Calculated results with some random noise added

When Nb on Hf's site next to interstitial N in monoclinic HfO2 (P21/c) is calculated with approximate HSE06 hybrid DFT (remark: Nb_Hf–N_i can rearrange into a lower defect; N_i can rearrange into a lower defect), the binding energy (positive if they attract) (Nb_Hf(+1) + N_i(+2) → Nb_Hf–N_i(+3)) is -0.27 eV.
We ran approximate HSE06 hybrid DFT on the complex formed by B at a substitutional site and Pt at a substitutional site in diamond cubic Si and found that its binding energy (positive if they attract) (B_Si(-1) + Pt_Si(+1) → B_Si–Pt_Si(0)) is 0.15 eV.
When the complex formed by Zr replacing Si and Zr replacing Si in low quartz (SiO2) is calculated with approximate HSE06 hybrid DFT, the binding energy (positive if they attract) (Zr_Si(-1) + Zr_Si(0) → Zr_Si–Zr_Si(-1)) is 0.4 eV.
When the complex formed by Zn replacing Al and an Al vacancy in alpha-Al2O3 (No. 167) is calculated with approximate HSE06 hybrid DFT (remark: Zn_Al–v_Al(+1) can rearrange into a lower defect; Zn_Al–v_Al(0) can rearrange into a lower defect; Zn_Al–v_Al can rearrange into a lower defect), the transition level above valence band (+1/0) is 0.82 eV.
When the complex formed by B replacing Al and B replacing Al in wurtzite AlN is calculated with approximate HSE06 hybrid DFT, the binding energy (positive if they attract) (Fermi level at the valence band's top) is -0.03 eV.